# Output of a DFT surrogate for materials that may not exist (not calculations)

## CaSb4Te7 (space group P-3m1), substitutional palladium on the antimony site
an ML model of the study of a defect (r2SCAN+rVV10, against HSE06's band edges) results
remark: further charges may be stable
ΔH_f of the defect at E_F = E_VBM + E_g/2 in its most favorable growth limit: 0.5 eV

## BiLi5O (space group Pnma), antisite bismuth on the lithium sublattice, in the growth regime where the defect forms most readily
ML-r2SCAN with HSE06 band edges results
remark: further charges may be stable
ΔH_f (E_F = E_VBM + E_g/2): 2.5 eV

## Hf3SiNiGeO11 (space group P1), substitutional chlorine on the oxygen site, in the growth regime where the defect forms most readily
ML-r2SCAN with HSE06 band edges results
remark: further charges may be stable
ΔH_f (E_F = E_VBM + E_g/2): 2.6 eV

## Mg16SnGeBi4O26 (space group C2/c), hydrogen interstitial, in the growth regime where the defect forms most readily
ML-r2SCAN with HSE06 band edges results
remark: further charges may be stable
ΔH_f (E_F = E_VBM + E_g/2): 0.7 eV

## Sr2Ge (space group Pnma), substitutional lanthanum on the strontium site, in the growth regime where the defect forms most readily
ML-r2SCAN with HSE06 band edges results
remark: further charges may be stable
ΔH_f (E_F = E_VBM + E_g/2): -0.1 eV

## MgGeAs2 (space group Pna2_1), antisite germanium on the arsenic sublattice
an ML model of the study of a defect (r2SCAN+rVV10, against HSE06's band edges) results
remark: further charges may be stable
ΔH_f of the defect at E_F = E_VBM + E_g/2 in its most favorable growth limit: 1.1 eV

## GaInAs2 (space group P-4m2), hydrogen interstitial, in the growth regime where the defect forms most readily
ML-r2SCAN+rVV10 with HSE06 band edges results
remark: further charges may be stable
ΔH_f (E_F = E_VBM + E_g/2): 1.7 eV

## CsRb3Ag2P2 (space group Pm), Ag vacancy, in the growth that favours it most
ML-r2SCAN+rVV10 with HSE06 band edges results
remark: further charges may be stable
ΔH_f (E_F = E_VBM + E_g/2): 0.9 eV

## HfO2 (space group Pbca), substitutional aluminum on the hafnium site, in the growth regime where the defect forms most readily
ML-r2SCAN with HSE06 band edges results
remark: further charges may be stable
ΔH_f (E_F = E_VBM + E_g/2): 1.2 eV

## Sc2ZnSe4 (space group Fd-3m), substitutional magnesium on the scandium site
an ML model of the study of a defect (r2SCAN+rVV10, against HSE06's band edges) results
remark: further charges may be stable
ΔH_f of the defect at E_F = E_VBM + E_g/2 in its most favorable growth limit: 0.5 eV

## TiMg4N4 (space group P-1), magnesium interstitial, in the growth regime where the defect forms most readily
ML-r2SCAN with HSE06 band edges results
remark: further charges may be stable
ΔH_f (E_F = E_VBM + E_g/2): 1.2 eV

## cubic Ti3Zn2O8, substitutional iron on the titanium site, in the growth regime where the defect forms most readily
ML-r2SCAN with HSE06 band edges results
remark: further charges may be stable
ΔH_f (E_F = E_VBM + E_g/2): 0.8 eV